Wherever a method is named below, the value is a machine-learned estimate of what it would give, not a calculation or measurement. Some random noise has been added.

In this work, the association energy (neutral defects, > 0 is attractive) for P_W–C_Se in 2H-tungsten diselenide at the surrogate HSE06 level is 0.6 eV.
Checked the surrogate HSE06 pair binding energy (energy of the isolated neutral defects minus that of the neutral pair) for MoSe2 monolayer containing a single vanadium adatom and an extra Ti atom on the monolayer as nearest neighbours and got 2.0 eV.
We consider the Ni–In complex (Ni(C)–In(C)) in diamond (carbon), for which the surrogate HSE06 E_bind (energy cost of separating the pair) for neutral defects is 2.8 eV.
What does surrogate HSE06 give for the binding energy (positive if they attract) (between neutral defects) of Pd on C's site next to interstitial Co in C (Fd-3m)? 5.4 eV.
For bromine on the oxygen site paired with palladium on the germanium site (Br<sub>O</sub>–Pd<sub>Ge</sub>) in α-quartz germanium(IV) oxide (P3<sub>1</sub>21), the binding energy (positive if they attract) (between neutral defects) expected from surrogate HSE06 is 5.5 eV.
The surrogate HSE06 number for the binding energy (positive if they attract) (between neutral defects) of the S–Fe complex (S<sub>O</sub>–Fe<sub>i</sub>) in ZnO is 0.4 eV.
